Estimated by a model fitted to DFT

surrogate r2SCAN+rVV10 run on F4̄3m InP(110) covered by P6₃/mmc C(0001) (remark: this method failed a lab check: work of separation) finished: ideal work of separation (W_sep) = 0.27 J/m2